Machine-learning estimates, not calculations

## tetragonal YB4 (100) deposited on hexagonal NbAu2 (10-10)
ML-r2SCAN+rVV10 results
interfacial work of separation: 3.4 J/m^2

## orthorhombic PtGe (001) deposited on α-B6O (01-12)
ML-r2SCAN+rVV10 results
remark: this method failed a lab check: work of separation
interfacial work of separation: 2.3 J/m^2